Machine-learning estimates, not calculations

With surrogate r²SCAN+rVV10, we obtain for hcp Tl(0001) with a fcc Cu(110) overlayer a work of separation of 1.8 J/m².

With surrogate r²SCAN+rVV10, we obtain for P42/nmc HfO2(001) on P4/nmm LaSF(001) a work of separation of 1.1 J/m².

Calculations on perovskite YCrO$_3$(001) with a tetragonal BaTiO$_3$(100) overlayer with surrogate r²SCAN+rVV10 yield a work of separation of 1.6 J/m².

Calculations on hexagonal Ho(10$\bar{1}$1) with a cubic FeRh(110) overlayer with surrogate r²SCAN+rVV10 yield a work of separation of 3.3 J/m².

With surrogate r²SCAN+rVV10, we obtain for Pm-3n Nb3Te(100) on Fm-3m CaO(100) (remark: this method failed a lab check: work of separation) a work of separation of 1.2 J/m².

With surrogate r²SCAN+rVV10, we obtain for Fd-3m MgCu2(111) on R3m MoS2(0001) (remark: this method failed a lab check: work of separation) a work of separation of 1 J/m².

With surrogate r²SCAN+rVV10, we obtain for cubic BaZrO$_3$(100) with an orthorhombic PtSi(100) overlayer (remark: this method failed a lab check: work of separation) a work of separation of 2 J/m².

With surrogate r²SCAN+rVV10, we obtain for cubic PrN(100) with a tetragonal HfH$_2$(112) overlayer (remark: this method failed a lab check: work of separation) a work of separation of 1.6 J/m².